Surrogate-model predictions

| formula | theory | remark | work of separation [J/m^2] |
|---|---|---|---|
| film of KI(110) [Fm-3m] on LaYO3(001) [Pnma] | ML-predicted r2SCAN+rVV10 | - | 0.5 |
| film of ScRh3(100) [Pm-3m] on SrN6(001) [Fddd] | ML-predicted r2SCAN+rVV10 | this method failed a lab check: work of separation | 1.2 |
| film of CdSe(0001)B [P6_3mc] on ThSe2(001) [Pnma] | ML-predicted r2SCAN+rVV10 | - | 1 |
| film of Ni3Si(100) [Pm-3m] on Pd(110) [Fm-3m] | ML-predicted r2SCAN+rVV10 | - | 4.2 |
| R-3m Bi2Te2Se(0001) on P-62m CaAgAs(0001) | ML-predicted r2SCAN+rVV10 | - | 0.6 |
| P63/mmc Tb(10-10) on Pnma PtSi(101) | ML-predicted r2SCAN+rVV10 | - | 3.6 |
| film of Bi4Ge3O12(110) [I-43d] on Dy2O3(110) [Ia-3] | ML-predicted r2SCAN+rVV10 | - | 2 |
| Mo(110) on TaSi2(0001) (C40 structure) | ML-predicted r2SCAN+rVV10 | this method has passed no lab check, and failed one on pairs that react | 4.9 |
| I4/mmm Ba2ZrS4(001) on I4/mmm Sr4As2O(001) | ML-predicted r2SCAN+rVV10 | - | 1.1 |
| film of Li(100) [Im-3m] on TaNi3(010) [Pmmn] | ML-predicted r2SCAN+rVV10 | - | 2.7 |
| film of ThP(100) [Fm-3m] on Co2MnSn(100) [Fm-3m] | ML-predicted r2SCAN+rVV10 | - | 3.5 |
| film of Al(111) [Fm-3m] on B13C2(0001) [R-3m] | ML-predicted r2SCAN+rVV10 | - | 2.9 |
| film of In(110) [I4/mmm] on Ti5Se4(110) [I4/m] | ML-predicted r2SCAN+rVV10 | - | 1 |
| Cu(001) on Li3PO4(110) (lithiophosphate structure) | ML-predicted r2SCAN+rVV10 | this method failed a lab check: a work of adhesion's change between two substrates | 0.6 |
| Pm-3m PrCd(111) on Fm-3m SrCl2(111) | ML-predicted r2SCAN+rVV10 | this method failed a lab check: work of separation | 0.3 |
| film of AgScO2(01-12) [R-3m] on KBr(110) [Fm-3m] | ML-predicted r2SCAN+rVV10 | - | 0.7 |
| film of MgSe2(100) [Pa-3] on SiC(100) [F-43m] | ML-predicted r2SCAN+rVV10 | - | 2.8 |
| Cmcm YGe3(021) on P-3m1 MgO2H2(0001) | ML-predicted r2SCAN+rVV10 | this method failed a lab check: work of separation | 0.4 |
| Mg(0001)–molybdenum disilicide-structured WSi2(101) interface | ML-predicted r2SCAN+rVV10 | this method has passed no lab check, and failed one on pairs that react | 2.1 |
| film of TiN(100) [Fm-3m] on Ta2B(001) [I4/mcm] | ML-predicted r2SCAN+rVV10 | - | 3.6 |
| film of Ti3O(0001) [P-31c] on NdHg(111) [Pm-3m] | ML-predicted r2SCAN+rVV10 | - | 3 |
| film of Ir2P(111) [Fm-3m] on TaP(001) [I4_1md] | ML-predicted r2SCAN+rVV10 | - | 5.1 |
| film of Zr3Te(101) [I-4] on LiAlGe(110) [F-43m] | ML-predicted r2SCAN+rVV10 | this method failed a lab check: work of separation | 1.9 |
| film of CoAl(110) [Pm-3m] on Li2O(111) [Fm-3m] | ML-predicted r2SCAN+rVV10 | this method failed a lab check: work of separation | 0.6 |
| film of HfMo2(110) [Fd-3m] on LaRh2(110) [Fd-3m] | ML-predicted r2SCAN+rVV10 | - | 5.1 |
| film of MoP2(010) [Cmc2_1] on W5Si3(100) [I4/mcm] | ML-predicted r2SCAN+rVV10 | - | 2.1 |
| film of RbTmS2(0001) [R-3m] on YCuS2(001) [Pnma] | ML-predicted r2SCAN+rVV10 | - | 0.5 |
| film of LaCuO3(11-20) [R-3c] on RbPrSe2(10-14) [R-3m] | ML-predicted r2SCAN+rVV10 | this method failed a lab check: work of separation | 1.4 |
| film of NbSi2(10-10) [P6_222] on NiSi2(110) [Fm-3m] | ML-predicted r2SCAN+rVV10 | - | 2.5 |
| film of ZrSi(001) [Cmcm] on Cu(110) [Fm-3m] | ML-predicted r2SCAN+rVV10 | - | 3.3 |
| P6/mmm VB2(10-11) on Fm-3m ThGe(100) | ML-predicted r2SCAN+rVV10 | - | 2.2 |
| film of WB(112) [I4_1/amd] on Zr(10-11) [P6_3/mmc] | ML-predicted r2SCAN+rVV10 | - | 4.6 |